Surrogate-model predictions

## silver(110)/gold(III) oxide (110) junction
surrogate r2SCAN+rVV10 results
remark: this method failed a lab check: work of separation
separation work: 2.89 J m-2

## IrGe(001)/wurtzite copper(I) iodide (10-10) junction
surrogate r2SCAN+rVV10 results
remark: this method failed a lab check: work of separation
separation work: 0.97 J m-2

## Pm-3n V3Sb(110) on Fm-3m HfO2(110)
surrogate r2SCAN+rVV10 results
remark: this method failed a lab check: work of separation
separation work: 3.03 J m-2

## Pm-3m HoRh(110) on P41212 SiO2(001)
surrogate r2SCAN+rVV10 results
remark: this method failed a lab check: work of separation
separation work: 2.87 J m-2

## chromium tetraboride (001)/Cu3Au(111) junction
surrogate r2SCAN+rVV10 results
separation work: 3.69 J m-2

## Pnma GaO2H(100) on R3m GeTe(11-20)
surrogate r2SCAN+rVV10 results
separation work: 0.43 J m-2

## tungsten carbide (11-20)/Zr3GeO8(101) junction
surrogate r2SCAN+rVV10 results
remark: this method failed a lab check: work of separation
separation work: 2.43 J m-2

## I4/mmm HfH2(101) on P63/mmc RhTe(10-11)
surrogate r2SCAN+rVV10 results
separation work: 2.43 J m-2

## Mo3Te4(10-11)/ditantalum nitride (10-10) junction
surrogate r2SCAN+rVV10 results
separation work: 2.29 J m-2

## MgPdF6(0001)/calcium carbonate (10-14) junction
surrogate r2SCAN+rVV10 results
separation work: 0.71 J m-2

## P-3m1 Ta2C(0001) on Pm-3m PaIr3(111)
surrogate r2SCAN+rVV10 results
separation work: 5.24 J m-2

## iron(110)/nickel arsenide (10-11) junction
surrogate r2SCAN+rVV10 results
separation work: 3.58 J m-2

## iron palladium (001)/monoclinic alumina(100) junction
surrogate r2SCAN+rVV10 results
remark: this method failed a lab check: work of separation
separation work: 1.27 J m-2

## LaRh(001)/cubic copper(I) iodide (100) junction
surrogate r2SCAN+rVV10 results
remark: this method failed a lab check: work of separation
separation work: 1.34 J m-2

## FeNi(101)/monoclinic gallium oxide (100) junction
surrogate r2SCAN+rVV10 results
remark: this method failed a lab check: work of separation
separation work: 1.1 J m-2

## film of tungsten(110) on lanthanum oxyorthosilicate (100) (X1 oxyorthosilicate structure)
surrogate r2SCAN+rVV10 results
remark: this method failed a lab check: a work of adhesion's change between two substrates
ideal work of separation (W_sep): 1.4 J m-2

## Ta6S(001)/Pd2B(110) junction
surrogate r2SCAN+rVV10 results
separation work: 4.37 J m-2

## zinc(0001)/actinium dihydride (110) junction
surrogate r2SCAN+rVV10 results
separation work: 1.27 J m-2

## lanthanum dihydride (110)/potassium chloride (100) junction
surrogate r2SCAN+rVV10 results
remark: this method failed a lab check: work of separation
separation work: 0.28 J m-2

## LiTl(111)/ScAlN2(010) [wurtzite (10-10)] junction
surrogate r2SCAN+rVV10 results
remark: this method failed a lab check: work of separation
separation work: 1.64 J m-2

## LuPd(110)/argon(110) junction
surrogate r2SCAN+rVV10 results
remark: this method failed a lab check: work of separation
separation work: 0.12 J m-2

## P-3m1 AgScSe2(10-10) on R3m GeTe(11-20)
surrogate r2SCAN+rVV10 results
separation work: 0.39 J m-2

## ruthenium diantimonide (010)/Ca2ZnN2(110) junction
surrogate r2SCAN+rVV10 results
separation work: 0.91 J m-2

## Mo3Al2C(100)/dihafnium sulfide (10-12) junction
surrogate r2SCAN+rVV10 results
separation work: 3.87 J m-2

## P63mc MoN(11-20) on P3221 SiO2(10-10)
surrogate r2SCAN+rVV10 results
remark: this method failed a lab check: work of separation
separation work: 3.63 J m-2

## film of osmium(0001) on tantalum pentoxide (110) (B-type pentoxide structure)
surrogate r2SCAN+rVV10 results
remark: this method failed a lab check: a work of adhesion's change between two substrates
ideal work of separation (W_sep): 1.47 J m-2

## Ta2AlC(0001)/nickel antimonide (10-10) junction
surrogate r2SCAN+rVV10 results
separation work: 3.27 J m-2

## Pnma NdScO3(100) on P-4m2 Si3Ge(112) [diamond structure (110)]
surrogate r2SCAN+rVV10 results
separation work: 1.93 J m-2

## film of chromium(110) on nickel monosilicide (111) (MnP structure)
surrogate r2SCAN+rVV10 results
remark: this method has passed no lab check, and failed one on pairs that react
ideal work of separation (W_sep): 4.18 J m-2

## film of zirconium(0001) on Ca-terminated calcium titanate (010) (orthorhombic perovskite structure)
surrogate r2SCAN+rVV10 results
remark: this method failed a lab check: a work of adhesion's change between two substrates
ideal work of separation (W_sep): 1.7 J m-2

## SnF3(100)/ruthenium diantimonide (010) junction
surrogate r2SCAN+rVV10 results
separation work: 0.6 J m-2

## Pnma Ni2Si(001) on I23 Bi12GeO20(110)
surrogate r2SCAN+rVV10 results
remark: this method failed a lab check: work of separation
separation work: 1.21 J m-2